Q: What does ML-r2SCAN shifted to the HSE06 gap give for Ba$_3$Sr$_2$Cd$_4$Mg$_3$Si$_6$O$_{24}$ (P3)?
A: The RI at 589 nm (along c) is 1.80.

Q: What does ML-r2SCAN+rVV10 shifted to the HSE06 gap give for TlLaS2 (R-3m)?
A: The RI at 589 nm (along c) is 2.72.

Q: What does ML-r2SCAN+U shifted to the HSE06 gap give for MgGeF$_6$ (magnesium hexafluorogermanate) (R$\bar{3}$)?
A: The RI at 589 nm (along c) is 1.41.

Task: estimate the ML-r2SCAN+rVV10 shifted to the HSE06 gap result for Ba$_2$Sr$_3$Ca$_4$Bi$_3$As$_3$ (P$\bar{1}$).
Answer: RI at 589 nm (along c) 4.02